Neural-network predictions for real and hypothetical materials (not simulated directly).

Pt(110) [Fm3̄m]/TiAl₃(001) [I4/mmm]; ML-r²SCAN+rVV10 (remark: this method failed a lab check); work of separation 5.82 J/m²
Au with Cr in solid solution (600 K); ML-r2SCAN meta-GGA; free energy of segregation to grain boundaries -0.10 eV
Pd–Ga₂AsP(110) interface; ML-r2SCAN meta-GGA; interface energy -1.75 J/m²
Sc4HgB17 in P-3m1; ML-r2SCAN meta-GGA; bulk modulus 175 GPa
Pnnm FeSe2(010) on I4/mmm BaO2(001); ML-r²SCAN+rVV10 with HSE06 band edges; valence offset (film less substrate) 0.62 eV
amorphous Si55Y35Al10 oxide; ML-r²SCAN+rVV10 (remark: a learned potential made the glass); formation energy -3.32 eV/atom
amorphous Al44Sc27Y15Mg14 oxide; ML-HSE06 hybrid DFT (remark: a learned potential made the glass); predicted gap with tail states 5.20 eV
amorphous Na79Zr13Hf8 oxide; ML-r²SCAN+rVV10 (remark: a learned potential made the glass); Young's modulus 49.7 GPa
titanium (Ti) in P6₃/mmc, dilute W impurity; ML-r2SCAN meta-GGA; heat of solution from its element 0.75 eV
AlGa₃N₄(010) [Cm] [wurtzite (11-20)]/Sr₃P₄(100) [Fdd2], coincidence cell 3; ML-r²SCAN+rVV10 (remark: this method failed a lab check); work of separation 1.19 J/m²
CaRu₄Ir₆ in I4̄2m, neutral Ir vacancy defect, Ir-rich limit; ML-r2SCAN meta-GGA; formation energy 1.60 eV
Si₁₋ₓGeₓ (x = 0.78125)/Si₁₋ₓGeₓ (x = 0.0625) heterostructure, (110) orientation, at the in-plane lattice constant of Ge; ML-HSE06 with spin–orbit coupling (remark: this method failed a lab check); hole barrier from the first layer into the second 0.38 eV